Estimates, from a fitted model

Lu2Ir sample notes — ML-estimated formation enthalpy per atom should be -0.74 eV/atom.

Here we consider CoCrZr, which has an ML-estimated melting temperature T_m of 1672 K.

Nominal ML-estimated energy gap of Cs3VO4 (cesium orthovanadate): 4.8 eV

NbCdSe2? ML-estimated Debye temperature is 202 K.

% Ga3Bi4La3: ML-estimated Debye temperature = 202 kelvins

Panel (b): Cu0.03Mg0.97Au2F8, room-temperature ML-estimated volume per atom 15.14 Å^3.

> what's the room-temperature ML-estimated Debye temperature of SrAl0.74Ga0.26Ge?
287 K

PCl4: ML-estimated heat of formation = -0.46 eV per atom